compound, space group, method, ε∞
SrAuSCl, #129, ML-r2SCAN, 5.24